A fitted model's guesses for known or invented materials (not simulated directly):

ML-DFT (r2SCAN) predicts that Be2Ni35Ge21Os (P4/mmm) has an interband contribution to ε_2 at 2 eV of 17.4.
ML-DFT (r2SCAN) predicts that Sc4NbN (C2/c) has an interband contribution to ε_2 at 2 eV of 16.4.